Estimated by a model fitted to DFT

Formula & Case & Functional & Remark & Depth of the +2/+1 level below the CBM [eV] \\
\hline
monoclinic HfO2 & S at an O site paired with a Fe interstitial & ML-HSE06 & shallow levels aren't counted & 3.08 \\